Machine-learning estimates, not calculations

When a VRh₃ (110)/PrHg (111) stack is calculated with ML-estimated r²SCAN+rVV10, the work of separation is 3.6 J/m².

We ran ML-estimated r²SCAN+rVV10 on a V₂GaC (0001)/InSb (110) stack (remark: this method failed a lab check: work of separation) and found that its work of separation is 2.5 J/m².

We ran ML-estimated r²SCAN+rVV10 on a Nb₃Ge (111)/AlNbO₄ (001) stack (remark: this method failed a lab check: work of separation) and found that its work of separation is 1.3 J/m².

When P63/mcm Zr5Al3C(0001) on Cmcm YGe(001) is calculated with ML-estimated r²SCAN+rVV10, the work of separation is 2.8 J/m².